These calculated values have been blurred a little, so none is exact

Compound  Symmetry  Case  Functional  Remark  Result
Si3N4  P63/m  O migration by the interstitial mechanism, β-phase, charge 0  approximate r²SCAN  -  migration barrier (along [0 0 1]) 1.1 eV
Si  -  oxygen–vacancy pair moving on the silicon sublattice, 1- charge state, unpaired electrons: 1  approximate r²SCAN  The program warned of excitonic_instability at the lowest form or on the highest hop, so an electronic state may not be the lowest; In HSE06 the form with 3 unpaired electrons is 0.09 eV lower, and its own barrier is 2.28 eV  migration barrier (in all three dimensions) 1.42 eV
YOF  R-3m  Co migration by the interstitial mechanism, rhombohedral, charge +1, unpaired electrons: 2  approximate r²SCAN  In r2SCAN the search met a form with two or more host atoms on other elements' sites, 1.6 eV under the path's top  migration barrier (within the (0 0 1) plane) 1.89 eV
rhombohedral LaAlO3  R-3c  chlorine interstitial migration, 1- charge state  approximate HSE06  The lowest form's or the saddle's largest moves, in the smaller cell and then in HSE06, add up to over 0.8 Å, so HSE06's value is less sure  migration barrier (in all three dimensions) 1.09 eV
TiO2  P42/mnm  Ni migration by the interstitial mechanism, rutile, charge +2, unpaired electrons: 2  approximate HSE06  By the program's test, r2SCAN's top is a crossing of two electronic states, and not a smooth saddle  migration barrier (along [0 0 1]) 0.87 eV
bixbyite Sc2O3  Ia-3  chlorine interstitial migration, 1+ charge state  approximate HSE06  -  migration barrier (in all three dimensions) 2.04 eV
bulk 2H-WSe2  P63/mmc  palladium interstitial migration, neutral charge state  approximate r²SCAN  -  migration barrier (within the (0 0 1) plane) 0.52 eV
bixbyite In2O3  Ia-3  scandium–vacancy pair moving on the indium sublattice, 3- charge state  approximate r²SCAN  -  migration barrier (in all three dimensions) 2.61 eV
hexagonal BN  P63/mmc  indium interstitial migration, 1+ charge state  approximate r²SCAN  -  migration barrier (within the (0 0 1) plane) 0.02 eV
InGaAs2  P-4m2  Zn migration by the interstitial mechanism, ordered zinc-blende, charge +2  approximate HSE06  -  migration barrier (within the (0 0 1) plane) 0.73 eV
3C-SiC  F-43m  boron interstitial migration, 3+ charge state  approximate r²SCAN  -  migration barrier (in all three dimensions) 3.1 eV
monoclinic HfO2  P21/c  hydrogen interstitial migration, 1- charge state  approximate r²SCAN  The r2SCAN search in the smaller supercell gave a path whose top lies 0.5 eV above this path's highest saddle in that same cell  migration barrier (within the (1 0 0) plane) 1.7 eV
garnet Y3Al5O12  Ia-3d  sulfur–vacancy pair moving on the oxygen sublattice, neutral charge state  approximate HSE06  At the highest saddle the closed shell isn't the lowest electronic state  migration barrier (along [1 -1 -1]) 3.76 eV
Al2O3  C2/m  K migration by the interstitial mechanism, θ-phase, charge +1  approximate HSE06  -  migration barrier (along [0 1 0]) 0.68 eV
zinc-blende ZnS  F-43m  boron interstitial migration, 3+ charge state  approximate r²SCAN  -  migration barrier (in all three dimensions) 1.66 eV
rutile GeO2  P42/mnm  copper interstitial migration, 1+ charge state  approximate r²SCAN  -  migration barrier (along [0 0 1]) 0.1 eV